Machine-learning estimates, not calculations

formula & case & functional & result \\
\hline
monoclinic HfO2 & substitutional Te on the O sublattice paired with an O atom at an interstitial site & ML-estimated HSE06 & defect-pair binding energy for Te_O(+4) + O_i(0) → Te_O–O_i(+4) 3.34 eV \\
SiC & Ca interstitial with charge +2, 3C & surrogate r2SCAN & hopping barrier for long-range diffusion 2.18 eV \\